monoclinic CaV₂CdCuO₈ (Cm)
functional: ML-DFT-r2SCAN
hole mass: 10.0 m_e

monoclinic BiTe₁₄As₈P (C2)
functional: ML-r2SCAN+rVV10
hole mass: 0.43 m_e